Properties predicted by machine learning (not calculations):

orthorhombic Nb2InB3 in Cmmm; ML-r2SCAN meta-GGA; mean sound speed 4.13 km/s
monoclinic manganese monogermanide in P21/c; ML-r2SCAN meta-GGA; mean sound speed 2.94 km/s
orthorhombic Ba2Ca4Hf9Al3Pd12 in Cmmm; ML-r2SCAN meta-GGA; mean sound speed 2.08 km/s
orthorhombic FrBaPS4 in Pnma; ML-r2SCAN+rVV10; mean sound speed 1.79 km/s
monoclinic BaHf2F10 in C2/c; ML-r2SCAN meta-GGA; mean sound speed 2.02 km/s
triclinic Ca4La2Y3Fe2Ge6 in P1; ML-r2SCAN+rVV10; mean sound speed 3.02 km/s
monoclinic BiCo2BP2O10 in P21/m; ML-r2SCAN+U; mean sound speed 3.74 km/s
tetragonal Y3LuSc2 in P4/mmm; ML-r2SCAN meta-GGA; mean sound speed 2.61 km/s
rhombohedral sodium hexafluoroantimonate in R-3; ML-r2SCAN meta-GGA; mean sound speed 1.91 km/s
orthorhombic Sc3NbV2Zn4Ag6 in Pmma; ML-r2SCAN meta-GGA; mean sound speed 2.52 km/s
Ca4AgAuN in Cmcm; ML-r2SCAN meta-GGA; mean sound speed 2.40 km/s
tetragonal yttrium hydride oxide in P4/nmm; ML-r2SCAN meta-GGA; mean sound speed 4.46 km/s
trigonal YAg7Al4 in P-3m1; ML-r2SCAN meta-GGA; mean sound speed 2.28 km/s
Ag2F3 in C2/c; ML-r2SCAN meta-GGA; mean sound speed 1.56 km/s
CaHfTe3 in Imma; ML-r2SCAN meta-GGA; mean sound speed 2.08 km/s
orthorhombic Sc2Al4Ga2SbPb in Pmm2; ML-r2SCAN meta-GGA; mean sound speed 2.87 km/s
ZrAgAuCu2 in I-4m2; ML-r2SCAN meta-GGA; mean sound speed 2.20 km/s
PbHf6O13 in P21; ML-r2SCAN meta-GGA; mean sound speed 3.20 km/s
cubic Sn3PaO in Pm-3m; ML-r2SCAN meta-GGA; mean sound speed 2.32 km/s
orthorhombic Nd2Ir5Mn in Cmcm; ML-r2SCAN meta-GGA; mean sound speed 2.31 km/s
triclinic BaCa3F8 in P1; ML-r2SCAN meta-GGA; mean sound speed 3.14 km/s
SrRh2Zr2 in P4bm; ML-r2SCAN meta-GGA; mean sound speed 2.25 km/s
IrFeO3 in Cmcm; ML-r2SCAN meta-GGA; mean sound speed 3.18 km/s
tetragonal Ca2MgGa3 in P4/mmm; ML-r2SCAN meta-GGA; mean sound speed 2.93 km/s
rhombohedral RhNi2Sn2 in R-3m; ML-r2SCAN meta-GGA; mean sound speed 2.63 km/s
orthorhombic Mg5Pa6Cd6Ag2Au5 in Immm; ML-r2SCAN meta-GGA; mean sound speed 1.96 km/s
tetragonal BaMgGa3 in I-4m2; ML-r2SCAN meta-GGA; mean sound speed 2.91 km/s
rhombohedral Sr3LaAs4O10 in R3m; ML-r2SCAN+U; mean sound speed 2.60 km/s
orthorhombic TiNbCoBPt4 in Amm2; ML-r2SCAN meta-GGA; mean sound speed 2.90 km/s
Ba7Ni2O9 in Fm-3m; ML-r2SCAN meta-GGA; mean sound speed 2.84 km/s
orthorhombic Ca5Mg2N4 in Cmce; ML-r2SCAN meta-GGA; mean sound speed 4.34 km/s
GeHg in Pm-3m; ML-r2SCAN meta-GGA; mean sound speed 1.132 km/s